# Machine-learning estimates for materials that may not exist

LiMnPO₄ [Cc] | ML-r2SCAN+U | bulk elastic modulus: 80 GPa
Ce₂MgMnSn₂Te₂ [P6₃/mmc], (101̄3) slab | an ML model of the study of adsorption in HSE06+D4 (starting from r2SCAN's structures) | HSE06+D4 adsorption energy of sulfur: -2.22 eV
4H-SiC–amorphous DyO₁.₀₉N₀.₂₇ interface | ML-r2SCAN with hybrid band edges (remark: a learned potential made the glass; this method failed a lab check; 4f levels left out) | conduction band offset (Dy₁O₁.₀₉N₀.₂₇ relative to 4H-SiC): -0.30 eV
ZrO₂–Ta₂O₅–La₂O₃ glass (64.9 mol% ZrO₂, 31.8 mol% Ta₂O₅, 3.4 mol% La₂O₃) | ML-r2SCAN+rVV10 (remark: a learned potential made the glass) | tensile modulus: 112 GPa
GdV₂O₄ [P2₁/c] | ML-HSE06 | estimated band gap Eg: 1.71 eV
Ge₃₃Se₅₁S₁₆ glass (at.%) | an ML model of a learned potential | mass density ρm: 3.74 g cm⁻³
Al₂O₃ [C2/m], Snᵢ center | an ML model of the study of a defect (r2SCAN, against HSE06's band edges) (remark: further charges may be stable) | energy of formation of the defect with the Fermi energy at the gap centre, in the growth limit that favours it: 6.60 eV
Zr2Mg3Co3 [P4/mbm] | ML-r2SCAN | estimated band gap Eg: 0.00 eV
Sr(O3)F [P21/m] | ML-r2SCAN | electron effective mass: 6.5 m_0
Ca₂SeS [Pmmn] | an ML model of a calculation of effective masses (r2SCAN on HSE06's structure, without spin-orbit coupling) | average effective mass of holes: 0.74 m_0
AgZn8Ga2 [C2/m] | ML-r2SCAN | unscreened plasma frequency: 7.23 eV
HfC/AlGaAs₂ (001) metal-semiconductor junction | ML-r2SCAN | specific interface energy γi: 0.85 J/m^2